Calculated results with some random noise added

4H-carborundum (P6$_3$mc), complex of an As-on-Si substitution and a Sc-on-Si substitution
functional: approximate HSE06 hybrid DFT
(+/0) level relative to the valence band maximum: -0.28 eV

ferroelectric orthorhombic hafnium(IV) oxide, N-on-O substitution
functional: approximate HSE06 hybrid DFT
(2+/+) level's depth below the conduction band minimum: 4.25 eV